Output of a DFT surrogate for known or invented materials (not first-principles results).

[ML-r²SCAN+U] triclinic NiSiAl2O6 (P-1, no. 2), (101) face: E_vac − E_VBM = 6.8 eV
[ML-r²SCAN] CeO2 (Pbca): static dielectric constant ε0 = 29
[ML-DD-r²SCANH with spin-orbit coupling] HoAgTeS (P3m1) (remark: 4f levels left out): estimated band gap = 2.2 eV
[ML-r²SCAN+rVV10 with HSE06 band edges] Ag2CdSiTe2Se2 (C2), P on Te's site, in the growth that favours it most (remark: further charges may be stable): E_form (EF at midgap) = 0.9 eV